Properties predicted by machine learning for materials that may not exist (not calculations)

ML-r2SCAN+rVV10 predicts that tetragonal Nb<sub>4</sub>Co<sub>5</sub>Sb<sub>5</sub> in I-4 has a mean lattice thermal conductivity with one isotope of each element at 300 K by the Boltzmann equation in r2SCAN of 14.1 W/(m K). ML-HSE06 + SOC gives the InSb<sub>0.125</sub>As<sub>0.875</sub>/In<sub>0.6875</sub>Ga<sub>0.3125</sub>As<sub>0.5</sub>P<sub>0.5</sub> interface (substrate: InP(001)) (remark: this method failed a lab check) an electron barrier from the first layer into the second of 0.30 eV. ML-r2SCAN+rVV10 predicts that monolayer BiOCl on Cd(0001) has a unrelaxed work of separation of 0.31 J/m². ML-r2SCAN predicts that the (211) surface of La12SiO20 in I-4 has a surface energy of 0.97 J/m2. ML-r2SCAN predicts that hexagonal SrCa<sub>2</sub>Zr<sub>3</sub>N<sub>6</sub> in P6<sub>3</sub>/m has a mean lattice thermal conductivity with one isotope of each element at 300 K by the Boltzmann equation in r2SCAN of 5.5 W/(m K). ML-r2SCAN gives the neutral V<sub>La</sub> defect in tetragonal La<sub>2</sub>ScCr<sub>7</sub>As<sub>3</sub> in I-4m2 (La-rich chemical potentials) a defect formation energy of 3.01 eV. ML-r2SCAN predicts that trigonal Ni<sub>2</sub>ZnSi<sub>2</sub> in P-3m1 has a bulk modulus of 166 GPa. ML-r2SCAN+rVV10 gives amorphous Si56Ti30Zn14 oxide (remark: a learned potential made the glass) a density of 2.93 g/cm³. ML-r2SCAN predicts that tetragonal NiPd<sub>4</sub>SnSi in P4/mmm has an energy of formation of -0.52 eV/atom. ML-r2SCAN predicts that orthorhombic Sr<sub>4</sub>La<sub>3</sub>Ga<sub>16</sub>GeRh<sub>8</sub> in Amm2 has a plasma frequency of 2.90 eV. ML-r2SCAN predicts that ScNi<sub>2</sub> on 6H-SiC(000-1) has an interface energy of 1.11 J/m². ML-r2SCAN+rVV10 predicts that N and O on each other's sites in orthorhombic C<sub>14</sub>H<sub>12</sub>TeN<sub>5</sub>O<sub>8</sub> in Aea2 (charge: 0) has an energy to exchange two nearby atoms of 1.83 eV.